Machine-learning estimates for materials that may not exist (not first-principles results)

tetragonal RbAlF4(001)/cubic GaN(100) stack
functional: ML-r2SCAN+rVV10 with HSE06 band edges
valence offset (film less substrate): -2.5 eV

monoclinic As2Se3(010)/tetragonal CuGaSe2(101) stack
functional: ML-r2SCAN+rVV10 with HSE06 band edges
valence offset (film less substrate): -0.5 eV

orthorhombic K2PtS2(001)/hexagonal BaNiO3(11-20) stack
functional: ML-r2SCAN+rVV10 with HSE06 band edges
valence offset (film less substrate): 2.2 eV

tetragonal TeO2(110)/rhombohedral NaHoS2(0001) stack, coincidence cell 2
functional: ML-r2SCAN+rVV10 with HSE06 band edges
remark: 4f levels left out
valence offset (film less substrate): -1.0 eV

tetragonal Ba4As2O(110)/trigonal GeO2(10-10) stack
functional: ML-r2SCAN+rVV10 with HSE06 band edges
valence offset (film less substrate): 4.4 eV

orthorhombic Ge2ON2(110)/tetragonal CuInSe2(110) stack
functional: ML-r2SCAN+rVV10 with HSE06 band edges
valence offset (film less substrate): -2.0 eV

cubic CaSe(100)/rhombohedral MgTiO3(10-14) stack
functional: ML-r2SCAN+rVV10 with HSE06 band edges
valence offset (film less substrate): 3.0 eV

Pnma SrTa2O6(100) on F-43m SiGe(110)
functional: ML-r2SCAN+rVV10 with HSE06 band edges
valence offset (film less substrate): -4.9 eV

rhombohedral GeSb2Te4(0001)/orthorhombic CuSbS2(001) stack
functional: ML-r2SCAN+rVV10 with HSE06 band edges
valence offset (film less substrate): 0.8 eV

orthorhombic Sb2Se3(100)/orthorhombic MgTe2O5(001) stack
functional: ML-r2SCAN+rVV10 with HSE06 band edges
valence offset (film less substrate): -0.2 eV

rhombohedral Al2O3(0001)/trigonal Se(10-10) stack
functional: ML-r2SCAN+rVV10 with HSE06 band edges
valence offset (film less substrate): -1.7 eV

cubic AlSb(110)/cubic CsPbCl3(100) stack
functional: ML-r2SCAN+rVV10 with HSE06 band edges
valence offset (film less substrate): 1.0 eV

Pnma NaMgF3(101) on P212121 GeF2(100)
functional: ML-r2SCAN+rVV10 with HSE06 band edges
valence offset (film less substrate): -3.0 eV

tetragonal GeO2(100)/orthorhombic Rb2P3(111) stack
functional: ML-r2SCAN+rVV10 with HSE06 band edges
valence offset (film less substrate): -3.8 eV

cubic NaF(100)/rhombohedral KPrS2(10-14) stack
functional: ML-r2SCAN+rVV10 with HSE06 band edges
remark: 4f levels left out
valence offset (film less substrate): -4.2 eV

Fm-3m PbSe(110) on Fm-3m CaO(100)
functional: ML-r2SCAN+rVV10 with HSE06 band edges
valence offset (film less substrate): 1.7 eV